| compound | space group | case | method | remark | result |
|---|---|---|---|---|---|
| C16H16FNO3 | P21 | - | ML-r2SCAN+rVV10 | - | shear modulus of elasticity 5.1 GPa |
| Li2 Nb1 O6 Sb1 | Aem2, #39 | Zr on the Nb site | an ML model of the study of a defect (r2SCAN, against HSE06's band edges, with one trapped carrier's self-interaction removed) | further charges may be stable | defect formation enthalpy at mid-gap EF under the growth conditions most favourable to the defect 0.18 eV |
| AlAs0.9375P0.0625/Al0.25Ga0.75As0.8125Sb0.1875 on GaAs(001) | - | - | ML-HSE06 + spin-orbit coupling | this method failed a lab check | CBO (second layer relative to the first layer) 0.17 eV |
| I2 Mg1 Ni1 O12 Os2 | P4mm, #99 | - | ML-HSE06 | - | predicted band gap Eg 0.72 eV |
| K1 Nd3 O18 Rb2 Si6 | Pm, #6 | - | ML-HSE06 | 4f levels left out | predicted band gap Eg 6.35 eV |
| Y2TlBa | Cmcm | - | ML-r2SCAN+rVV10 | - | shear modulus of elasticity 19.6 GPa |
| Ti(10-11)/1L-PtSe2 | - | - | ML-r2SCAN+rVV10 with HSE06 band edges | this method failed a lab check | Schottky barrier to the conduction band 1.68 eV |
| Mg1 O8 P2 Pb1 | C2/m, #12 | - | ML-r2SCAN+U | - | incompressibility 80 GPa |
| Mg2 O12 Te3 Zn1 | P-31m, #162 | - | ML-r²SCAN | - | ΔHf -1.54 eV atom⁻¹ |
| Ac1 Hg1 La2 | P4/mmm, #123 | - | ML-r²SCAN | - | ωp 3.62 eV |
| Pd2 Pt1 Zn6 | P3m1, #156 | - | ML-r²SCAN | - | shear modulus of elasticity 35.5 GPa |
| Ge8 Ir1 Y2 | P4/mmm, #123 | - | ML-r²SCAN | - | ΔHf -0.35 eV atom⁻¹ |
| Al5 As3 Sn1 Te1 | Cm, #8 | - | ML-HSE06 | - | ε∞ 9.1 |
| Na2Al3B2 | P3 | - | ML-r²SCAN | - | incompressibility 44.2 GPa |
| Sr(111) on NiSi(210) (MnP structure) | - | - | ML-r2SCAN+rVV10 | this method failed a lab check | reversible work per unit area to separate the interface into two free surfaces 2.27 J m⁻² |
| Ag3 Cd2 Ga3 Se8 | P-4, #81 | neutral Se vacancy, Se-rich | ML-r2SCAN+rVV10 | - | E_f 2.31 eV |